Ga<sub>2</sub>AsSb(001)–V<sub>2</sub>Ga<sub>5</sub> interface
functional: ML-r2SCAN with HSE06 band edges
remark: this method failed a lab check
E<sub>c</sub> − E<sub>F</sub> at the interface: 0.19 eV

diamond(001)–Zr<sub>3</sub>Cu<sub>4</sub>Si<sub>2</sub> interface
functional: ML-r2SCAN with HSE06 band edges
remark: this method failed a lab check
E<sub>c</sub> − E<sub>F</sub> at the interface: 3.91 eV